Learned estimates of DFT results for real and hypothetical materials (not first-principles results)

compound  space group  functional  bulk modulus [GPa]
potassium silver rhodium fluoride (K₂AgRhF₆)  #225  ML-r2SCAN  57
Zr2Ru3Au  P4/mmm  ML-r2SCAN  202
CaMnCoGe2  I-4m2  ML-r2SCAN  76
manganese tin oxide (Mn₃SnO₆)  #7  ML-r2SCAN+U  163